formula & theory & remark & work of separation [J/m²] \\
\hline
film of Cu(001) on YF3(001) (β-YF3 type) & ML-r2SCAN+rVV10 & this method failed a lab check & 0.66 \\
film of TiAl(101) on Al-ended Ta2AlC(0001) (211 MAX type) & ML-r2SCAN+rVV10 & this method failed a lab check & 3.37 \\
film of Ag(001) on CaTiO3(001) (orthorhombic perovskite type) & ML-r2SCAN+rVV10 & this method failed a lab check & 0.75 \\
NiAl(110) on Cu2O(111) (cuprite structure) & ML-r2SCAN+rVV10 & this method failed a lab check & 2.19 \\
film of Re(0001) on MoB(110) (α-MoB type) & ML-r2SCAN+rVV10 & this method failed a lab check & 4.74 \\
film of Ga(010) on Ta3N5(011) (pseudobrookite type) & ML-r2SCAN+rVV10 & this method failed a lab check & 1.23 \\
film of Zn(0001) on LiF(001) (rock salt type) & ML-r2SCAN+rVV10 & this method failed a lab check & 0.28 \\
film of Ti(0001) on Ni2Si(210) (Co2Si type) & ML-r2SCAN+rVV10 & this method failed a lab check & 4.67 \\
film of Pt(111) on PbWO4(101) (scheelite type) & ML-r2SCAN+rVV10 & this method failed a lab check & 0.73 \\
film of K(110) on MgF2(100) (rutile type) & ML-r2SCAN+rVV10 & this method failed a lab check & 0.23 \\
film of Sn(100) on CaF2(110) (fluorite type) & ML-r2SCAN+rVV10 & this method failed a lab check & 0.33 \\
film of Pd(001) on Mo2N(101) (anti-anatase type) & ML-r2SCAN+rVV10 & this method failed a lab check & 3.67 \\
film of Cu3Au(111) on HfO2(−111) (baddeleyite structure) & ML-r2SCAN+rVV10 & this method failed a lab check & 0.94 \\
film of NiAl(110) on ZnAl2O4(001) (spinel type) & ML-r2SCAN+rVV10 & this method failed a lab check & 0.91 \\
film of Sn(100) on YTaO4(010) (M′-fergusonite type) & ML-r2SCAN+rVV10 & this method failed a lab check & 0.38 \\
film of Cr(110) on GeO2(101) (rutile structure) & ML-r2SCAN+rVV10 & this method failed a lab check & 3.24 \\
film of V(110) on GaN(10−10) (wurtzite type) & ML-r2SCAN+rVV10 & this method failed a lab check & 3.56 \\
film of Cu(111) on NaTaO3(001) (orthorhombic perovskite type) & ML-r2SCAN+rVV10 & this method failed a lab check & 0.80 \\
Sb(0001) on Y2O3(110) (bixbyite structure) & ML-r2SCAN+rVV10 & this method failed a lab check & 0.46 \\
film of Sb(0001) on HfSiO4(100) (zircon type) & ML-r2SCAN+rVV10 & this method failed a lab check & 0.35 \\
film of Sb(0001) on BeAl2O4(100) (olivine type) & ML-r2SCAN+rVV10 & this method failed a lab check & 0.54 \\
Au(001) on Mo-ended Mo2B(001) (CuAl2 structure) & ML-r2SCAN+rVV10 & this method failed a lab check & 3.93 \\
Rh(111) on Ta-ended Ta2B(001) (CuAl2 structure) & ML-r2SCAN+rVV10 & this method failed a lab check & 6.14 \\
Ni(001) on WSi2(101) (molybdenum disilicide structure) & ML-r2SCAN+rVV10 & this method failed a lab check & 4.51 \\
film of Bi(0001) on MgO(001) (rock salt type) & ML-r2SCAN+rVV10 & this method failed a lab check & 0.31 \\
W(110) on W2C(111) (ζ-Fe2N structure) & ML-r2SCAN+rVV10 & this method failed a lab check & 4.64 \\
film of Cu3Au(111) on KMgF3(110) (cubic perovskite type) & ML-r2SCAN+rVV10 & this method failed a lab check & 0.52 \\
film of Al(111) on PtSi(011) (MnP type) & ML-r2SCAN+rVV10 & this method failed a lab check & 2.04 \\
film of NiAl(110) on La-ended La2SiO5(010) (X1 oxyorthosilicate type) & ML-r2SCAN+rVV10 & this method failed a lab check & 1.00 \\
Ta(110) on LiYF4(112) (scheelite structure) & ML-r2SCAN+rVV10 & this method failed a lab check & 0.77 \\
film of Ag(111) on W2B(101) (CuAl2 type) & ML-r2SCAN+rVV10 & this method failed a lab check & 2.88 \\
film of Mg(0001) on SnO(001) (litharge type) & ML-r2SCAN+rVV10 & this method failed a lab check & 0.44 \\